## Zr2TeBr2 [P63/mmc], (10-12) surface plane
ML-r2SCAN+rVV10 results
WF: 3.72 eV

## CoAgS4 [Cm], (001) surface plane
ML-r2SCAN meta-GGA results
WF: 4.42 eV

## Ti5ZnN6 [C2/m], (221) surface plane
ML-r2SCAN meta-GGA results
WF: 2.93 eV

## MoWO5 [P21], (101) surface plane
ML-r2SCAN meta-GGA results
WF: 5.53 eV